Machine-learning estimates, not calculations

crystal; symmetry; case; method; result
hexagonal La2O3; P-3m1; complex formed by a silicon substitutional on lanthanum and a molybdenum substitutional on lanthanum; ML-predicted hybrid DFT (HSE06); complex binding energy for Mo_La^{-} + Si_La^{-} ⇌ (Mo_La–Si_La)^{2-} (positive if bound) 0.68 eV
cubic InP; F-43m; complex formed by a carbon substitutional on indium and an arsenic substitutional on indium; ML-hybrid DFT (HSE06); complex binding energy for As_In^{0} + C_In^{+} ⇌ (As_In–C_In)^{+} (positive if bound) 0.65 eV
zinc-blende SiGe; F-43m; N on Si's site next to interstitial O, an ordered alloy; ML-estimated hybrid DFT (HSE06); complex binding energy for N_Si^{0} + O_i^{0} ⇌ (N_Si–O_i)^{0} (positive if bound) 0.68 eV
wurtzite AlN; P63mc; complex formed by a tellurium substitutional on nitrogen and antisite nitrogen on the aluminum sublattice; surrogate hybrid DFT (HSE06); complex binding energy for n-type limit, E_F = E_c (positive if bound) 4.5 eV
diamond-cubic Ge; -; complex formed by hydrogen in an interstitial position and substitutional tellurium; estimated hybrid DFT (HSE06); complex binding energy for neutral defects (positive if bound) 1.82 eV
hexagonal BN; -; complex formed by a zirconium substitutional on boron and a beryllium substitutional on boron; ML-hybrid DFT (HSE06); complex binding energy for Be_B^{-} + Zr_B^{-} ⇌ (Be_B–Zr_B)^{2-} (positive if bound) -0.28 eV
monoclinic hafnium zirconium oxide (HfZrO4); Pc; complex formed by a rhenium substitutional on hafnium and a lanthanum substitutional on hafnium, an ordered alloy; estimated hybrid DFT (HSE06); complex binding energy for n-type limit, E_F = E_c (positive if bound) -0.27 eV
4H-SiC; -; complex formed by nitrogen in an interstitial position and a gallium substitutional on carbon; ML-estimated hybrid DFT (HSE06); complex binding energy for Ga_C^{0} + N_i^{0} ⇌ (Ga_C–N_i)^{0} (positive if bound) 1.21 eV
cubic ZnTe; -; complex formed by an arsenic substitutional on zinc and an aluminum substitutional on zinc; ML-predicted hybrid DFT (HSE06); complex binding energy for p-type limit, E_F = E_v (positive if bound) -0.1 eV
alpha-Al2O3; R-3c; complex formed by a zinc substitutional on aluminum and a tin substitutional on aluminum; ML-estimated hybrid DFT (HSE06); complex binding energy for p-type limit, E_F = E_v (positive if bound) -0.3 eV
monoclinic ZrO2; P21/c; complex formed by a sulfur substitutional on oxygen and a magnesium substitutional on zirconium; surrogate hybrid DFT (HSE06); complex binding energy for Mg_Zr^{2-} + S_O^{2+} ⇌ (Mg_Zr–S_O)^{0} (positive if bound) 1.92 eV
m-HfO2; -; complex formed by a silicon substitutional on hafnium and a lithium substitutional on hafnium; ML-estimated hybrid DFT (HSE06); complex binding energy for neutral defects (positive if bound) 1.25 eV
zinc blende GaAs; -; complex formed by a hafnium substitutional on gallium and a silver substitutional on gallium; estimated hybrid DFT (HSE06); complex binding energy for Ag_Ga^{2-} + Hf_Ga^{+} ⇌ (Ag_Ga–Hf_Ga)^{-} (positive if bound) 0.62 eV
3C-GaP; -; complex formed by a zirconium substitutional on gallium and a zinc substitutional on gallium; surrogate hybrid DFT (HSE06); complex binding energy for neutral defects (positive if bound) 2.26 eV
wurtzite ZnO; P63mc; Hf on Zn's site next to Na on Zn's site; estimated hybrid DFT (HSE06); complex binding energy for Hf_Zn^{2+} + Na_Zn^{-} ⇌ (Hf_Zn–Na_Zn)^{+} (positive if bound) 1.06 eV
orthorhombic Si2N2O; Cmc21; complex formed by antisite oxygen on the nitrogen sublattice and antisite nitrogen on the silicon sublattice; estimated hybrid DFT (HSE06); complex binding energy for N_Si^{0} + O_N^{+} ⇌ (N_Si–O_N)^{+} (positive if bound) 1.55 eV
wurtzite GaN; P63mc; complex formed by beryllium in an interstitial position and a molybdenum substitutional on gallium; ML-estimated hybrid DFT (HSE06); complex binding energy for Mo_Ga^{2+} + Be_i^{2+} ⇌ (Mo_Ga–Be_i)^{4+} (positive if bound) -1.61 eV
MgO; Fm-3m; P on O's site next to Ti on Mg's site; estimated hybrid DFT (HSE06); complex binding energy for P_O^{-} + Ti_Mg^{0} ⇌ (P_O–Ti_Mg)^{-} (positive if bound) 0.63 eV
cubic CaF2; -; complex formed by hydrogen in an interstitial position and cobalt in an interstitial position; surrogate hybrid DFT (HSE06); complex binding energy for Co_i^{+} + H_i^{+} ⇌ (Co_i–H_i)^{2+} (positive if bound) 0 eV
rhombohedral AlLaO3; R-3c; complex formed by a scandium substitutional on lanthanum and a nitrogen substitutional on oxygen; estimated hybrid DFT (HSE06); complex binding energy for p-type limit, E_F = E_v (positive if bound) 0.73 eV
2H-WSe2; P63/mmc; complex formed by a potassium substitutional on tungsten and an aluminum substitutional on tungsten; ML-hybrid DFT (HSE06); complex binding energy for Al_W^{0} + K_W^{+} ⇌ (Al_W–K_W)^{+} (positive if bound) 1.75 eV
ceria (CeO2); Fm-3m; Re on Ce's site next to interstitial O; ML-hybrid DFT (HSE06); complex binding energy for neutral defects (positive if bound) 2.13 eV
rutile SnO2; -; complex formed by a sodium substitutional on tin and a calcium substitutional on tin; ML-predicted hybrid DFT (HSE06); complex binding energy for Ca_Sn^{0} + Na_Sn^{+} ⇌ (Ca_Sn–Na_Sn)^{+} (positive if bound) 2.14 eV
InGaZnO4; P2/m; Cd on Ga's site next to Si on Zn's site, an ordered alloy; ML-predicted hybrid DFT (HSE06); complex binding energy for Cd_Ga^{-} + Si_Zn^{2+} ⇌ (Cd_Ga–Si_Zn)^{+} (positive if bound) 0.87 eV